| Crystal | Symmetry | Method | Remark | Predicted least direct gap with spin-orbit coupling [eV] |
|---|---|---|---|---|
| Cs2MgI2Br2 | I4/mmm | ML-r²SCAN+rVV10 | - | 3.75 |
| Pb5Sn3Ti2O15 | No. 160 | ML-r²SCAN | - | 2.64 |
| Ba2(AsO4)Cl | No. 4 | ML-r²SCAN | - | 4.76 |
| Cs3Sn(HF2)F6 | No. 15 | ML-HSE | - | 7.52 |
| N16H18Br2Sn | No. 4 | ML-r²SCAN+rVV10 | - | 3.77 |
| MgGa2Te4 | No. 111 | ML-HSE | - | 1.18 |
| Y2AcSbO7 | No. 74 | ML-r²SCAN | - | 3.59 |
| TlHg3P2Br3 | No. 147 | ML-r²SCAN+rVV10 | - | 1.80 |
| Ba3PbI8 | No. 156 | ML-HSE | - | 3.03 |
| CsY5Te8 | No. 12 | ML-r²SCAN+rVV10 | - | 1.26 |
| Tl4H14P2O10Te2V2 | No. 2 | ML-r²SCAN+U+rVV10 | - | 2.12 |
| BaScSi3PH6 | No. 63 | ML-HSE | - | 1.27 |
| Na2Th(BO3)2 | No. 166 | ML-HSE | - | 5.62 |
| FrZnSmF6 | No. 11 | ML-HSE | 4f levels left out | 7.21 |
| Bi6Te8Se | No. 148 | ML-GW (G0W0@r²SCAN) | - | 0.35 |
| Li3Sb2PS3O3 | No. 143 | ML-r²SCAN | - | 2.16 |
| Cs2LiAl3F12 | No. 166 | ML-HSE | - | 9.07 |
| ISbCl6 | No. 2 | ML-r²SCAN+rVV10 | - | 1.53 |
| SiF4 (silicon tetrafluoride) | No. 19 | ML-HSE | - | 9.07 |
| K6Li3Ta4Ag3S16 | No. 15 | ML-r²SCAN+rVV10 | - | 2.40 |
| Cs3GaTe3 | I222 | ML-r²SCAN+rVV10 | - | 2.00 |
| AgSbOS | No. 29 | ML-r²SCAN+rVV10 | - | 1.60 |
| MgGeBr4 | No. 12 | ML-r²SCAN+rVV10 | - | 3.02 |
| Lu6IrO12 | No. 148 | ML-r²SCAN | - | 0.85 |